# Predictions of a model fitted to DFT for possibly hypothetical materials (not first-principles results)

Calculations on La$_{2}$NbC$_{2}$ [C2/c, no. 15] with ML-r²SCAN yield a states at Fermi level with spin-orbit coupling of 0.485 per eV per atom. With ML-r²SCAN, we obtain for ScAuCu$_{4}$ [C2/m, no. 12] a cohesive energy with spin-orbit coupling of 4.10 eV/atom.